Surrogate-model predictions

{"formula": "Li(110)/MgF2(100) interface", "xc": "surrogate r2SCAN+rVV10", "remark": "this method failed a lab check: a work of adhesion's change between two substrates", "work of separation [J/m²]": 0.6}
{"formula": "I4/mmm TaNi2(001) on I4/m Nb5Se4(110)", "xc": "surrogate r2SCAN+rVV10", "work of separation [J/m²]": 2.2}
{"formula": "monoclinic Ni5Ge3(110)/orthorhombic Zr3AlN(021) interface", "xc": "surrogate r2SCAN+rVV10", "work of separation [J/m²]": 3.86}
{"formula": "cubic ScPd3(100)/cubic ScAuSn(100) interface", "xc": "surrogate r2SCAN+rVV10", "remark": "this method failed a lab check: work of separation", "work of separation [J/m²]": 2.82}
{"formula": "Fm-3m TiN(100) on Pm-3m BaMoO3(100)", "xc": "surrogate r2SCAN+rVV10", "work of separation [J/m²]": 1.92}
{"formula": "cubic LaMg2(100)/tetragonal ZnSnSb2(100) interface", "xc": "surrogate r2SCAN+rVV10", "remark": "this method failed a lab check: work of separation", "work of separation [J/m²]": 2.17}
{"formula": "hexagonal Mn5Ge3(10-10)/hexagonal Ti3Se4(10-10) interface", "xc": "surrogate r2SCAN+rVV10", "work of separation [J/m²]": 1.43}
{"formula": "cubic MgSc2S4(100)/orthorhombic Y3TaO7(010) interface", "xc": "surrogate r2SCAN+rVV10", "work of separation [J/m²]": 1.93}
{"formula": "Fm-3m LaSb(100) on I-42d MgGeP2(110)", "xc": "surrogate r2SCAN+rVV10", "remark": "this method failed a lab check: work of separation", "work of separation [J/m²]": 0.87}
{"formula": "tetragonal OsAl2(001)/monoclinic TaON(11-1) interface", "xc": "surrogate r2SCAN+rVV10", "work of separation [J/m²]": 2.24}
{"formula": "tetragonal AlInAs2(001) [zincblende (100)]/tetragonal HfO2(001) interface", "xc": "surrogate r2SCAN+rVV10", "work of separation [J/m²]": 0.56}
{"formula": "P-421c Pd4Se(110) on F-43m GaAs(100)", "xc": "surrogate r2SCAN+rVV10", "remark": "this method failed a lab check: work of separation", "work of separation [J/m²]": 2.57}
{"formula": "hexagonal Cd(0001)/tetragonal ScPO4(100) interface", "xc": "surrogate r2SCAN+rVV10", "remark": "this method failed a lab check: work of separation", "work of separation [J/m²]": 0.47}
{"formula": "orthorhombic V2C(110)/cubic Mo3Ge(100) interface", "xc": "surrogate r2SCAN+rVV10", "work of separation [J/m²]": 5.07}
{"formula": "cubic Th(110)/hexagonal Co(10-10) interface", "xc": "surrogate r2SCAN+rVV10", "work of separation [J/m²]": 3.83}
{"formula": "trigonal CaMg2As2(0001)/cubic ZnS(110) interface", "xc": "surrogate r2SCAN+rVV10", "work of separation [J/m²]": 0.77}
{"formula": "tetragonal NbTe4(111)/hexagonal Os(10-11) interface", "xc": "surrogate r2SCAN+rVV10", "work of separation [J/m²]": 2.62}
{"formula": "tetragonal NbIr(101)/cubic LaCd(111) interface", "xc": "surrogate r2SCAN+rVV10", "work of separation [J/m²]": 2.72}
{"formula": "Fm-3m CeO2(110) on R-3m Bi2GeTe4(0001)", "xc": "surrogate r2SCAN+rVV10", "work of separation [J/m²]": 0.37}
{"formula": "Pm-3n Nb3Ge(100) on Pnma Ru2Si(010)", "xc": "surrogate r2SCAN+rVV10", "work of separation [J/m²]": 4.22}
{"formula": "RuAl(110)/Al-terminated Ta2AlC(0001) interface", "xc": "surrogate r2SCAN+rVV10", "remark": "this method has passed no lab check, and failed one on pairs that react", "work of separation [J/m²]": 4.19}
{"formula": "cubic Ni(110)/cubic CdTe(110) interface", "xc": "surrogate r2SCAN+rVV10", "remark": "this method failed a lab check: work of separation", "work of separation [J/m²]": 1.74}
{"formula": "cubic Ag(111)/orthorhombic SnWO4(010) interface", "xc": "surrogate r2SCAN+rVV10", "remark": "this method failed a lab check: work of separation", "work of separation [J/m²]": 0.62}
{"formula": "trigonal MgCl2(0001)/trigonal ThCu2P2(10-11) interface", "xc": "surrogate r2SCAN+rVV10", "work of separation [J/m²]": 0.28}
{"formula": "Fm-3m HfB12(100) on P4/nmm ZrS(001)", "xc": "surrogate r2SCAN+rVV10", "work of separation [J/m²]": 2.56}
{"formula": "Pm-3m ZrRu(111) on R-3c Ti2O3(0001)", "xc": "surrogate r2SCAN+rVV10", "work of separation [J/m²]": 2.61}
{"formula": "hexagonal Nb3Se4(10-10)/cubic YPt3(110) interface", "xc": "surrogate r2SCAN+rVV10", "work of separation [J/m²]": 2.31}
{"formula": "monoclinic Cu6Sn5(001)/orthorhombic PdS2(001) interface", "xc": "surrogate r2SCAN+rVV10", "remark": "this method failed a lab check: work of separation", "work of separation [J/m²]": 0.71}
{"formula": "cubic NdTe(100)/orthorhombic ZnCl2(110) interface", "xc": "surrogate r2SCAN+rVV10", "remark": "this method failed a lab check: work of separation", "work of separation [J/m²]": 0.77}
{"formula": "cubic ScRh3(110)/monoclinic MgWO4(010) interface", "xc": "surrogate r2SCAN+rVV10", "remark": "this method failed a lab check: work of separation", "work of separation [J/m²]": 1.18}
{"formula": "orthorhombic Fe3Al2Si4(021)/cubic Ag(110) interface", "xc": "surrogate r2SCAN+rVV10", "work of separation [J/m²]": 2.13}
{"formula": "P4/nmm LiOH(001) on Fm-3m CaS(100)", "xc": "surrogate r2SCAN+rVV10", "work of separation [J/m²]": 0.44}